Estimated by a model fitted to DFT

{"compound": "Fm-3m Pt(100) on I-42d ZnSnP2(100)", "method": "ML-r2SCAN+rVV10", "remark": "this method failed a lab check: work of separation", "work of separation [J/m²]": 3.3}
{"compound": "monoclinic molybdenum ditelluride (001) with a hexagonal PtSb(10-11) overlayer", "method": "ML-r2SCAN+rVV10", "work of separation [J/m²]": 1}
{"compound": "Fd-3m LaRh2(100) on Cmcm ZrSi2(001)", "method": "ML-r2SCAN+rVV10", "work of separation [J/m²]": 3.5}
{"compound": "cubic niobium(110) with a hexagonal Zr5Si3(0001) overlayer", "method": "ML-r2SCAN+rVV10", "work of separation [J/m²]": 4}
{"compound": "I41md NbAs(001) on P63/mmc Na3Sb(0001)", "method": "ML-r2SCAN+rVV10", "remark": "this method failed a lab check: work of separation", "work of separation [J/m²]": 1.2}
{"compound": "orthorhombic copper monotelluride (001) with a cubic ScPt3(110) overlayer", "method": "ML-r2SCAN+rVV10", "work of separation [J/m²]": 1.8}
{"compound": "Pm-3m TbZn(111) on P6/mmm ZrB2(11-20)", "method": "ML-r2SCAN+rVV10", "work of separation [J/m²]": 3.2}
{"compound": "lithium(110) on a monoclinic tungsten trioxide-type tungsten trioxide (001) substrate", "method": "ML-r2SCAN+rVV10", "remark": "this method failed a lab check: a work of adhesion's change between two substrates", "work of separation [J/m²]": 2.7}